Estimated by a model fitted to DFT

YNi2(100) (Fd-3m) on IrO2(110) (P42/mnm); ML-estimated r2SCAN+rVV10; interfacial work of separation 3.98 J/m^2